Within ML-HSE06 on a learned potential's paths, O migration by the vacancy mechanism in Li2Zn(CO3)2 (Pc) (charge: -2, path: the easiest) is found to have a migration energy ΔEm of 0.78 eV.

a solid solution of molybdenum in ruthenium at a temperature of 500 K was studied in ML-r2SCAN meta-GGA, where its intergranular segregation free energy equals -0.16 eV.